Predictions of a model fitted to DFT for materials that may not exist

With ML-r²SCAN+rVV10, we obtain for an isolated Mn impurity in Al (P6_3/mmc) a heat of solution from its element of -0.50 eV. Calculations on amorphous Sb16As4Te80 with ML-r²SCAN+D3 (remark: a learned potential made the glass) yield an estimated gap without tail states of 0.85 eV. Calculations on Pt(001) on TiO2(110) (brookite structure) with ML-r²SCAN+rVV10 with HSE06 band edges yield an electron barrier of 0.80 eV. With ML-HSE06 hybrid DFT, we obtain for intermetallic CaIrGaSn (Cmc2_1) an estimated band gap of 0.00 eV. Calculations on As5Zn3 (Cmmm) with ML-r2SCAN meta-GGA yield a formation energy of -0.04 eV per atom. With ML-r²SCAN+rVV10, we obtain for non-crystalline In–Al–As (11 at.% In, 6 at.% Al and 83 at.% As) (remark: a learned potential made the glass) a Young's modulus of 38.6 GPa. With ML-r²SCAN+rVV10, we obtain for P63/mmc Ti2AlN(0001) on P4/mmm CuAu(101) (remark: this method failed a lab check) a work of separation of 4.32 J/m². Calculations on monolayer GeSe on TiC(100) with ML-r²SCAN+rVV10 yield a unrelaxed work of separation of 0.90 J/m². With ML-r²SCAN+rVV10, we obtain for the (102) surface of gallium selenide (Ga6Se7) (P2_1/m) a surface energy of 0.32 J/m². With ML-r2SCAN meta-GGA, we obtain for the intermetallic Ni5Pd2 (021) surface (Ibam) a work function of 4.72 eV. Calculations on the (11-3) surface of copper barium selenide (Cu2BaSe3) (Cc) with ML-r²SCAN+rVV10 yield a surface energy of 0.50 J/m². Calculations on non-crystalline Li–Sb–Te (8 at.% Li, 22 at.% Sb and 70 at.% Te) with ML-r²SCAN with HSE06's shift (remark: a learned potential made the glass; this method failed a lab check) yield an estimated Tauc gap of 0.61 eV. With ML-r2SCAN meta-GGA, we obtain for intermetallic Ca4CrPd11Au8 (P4/nbm) a plasma frequency of 3.27 eV. Calculations on an isolated Sn impurity in Au (P6_3/mmc) with ML-r2SCAN meta-GGA yield a heat of solution from its element of 0.08 eV. With ML-r2SCAN meta-GGA, we obtain for PPt6Ga5 (C2/m) a plasma frequency of 4.58 eV. With ML-HSE06 hybrid DFT, we obtain for the AlLuCO (223) surface (P-1) (from the bulk band edges) an ionization energy of 3.98 eV.